According to ML-r²SCAN, Cu$_2$MoSn in P4/mmm has a resistivity × MFP along the best axis of 13 ×10⁻¹⁶ Ω m².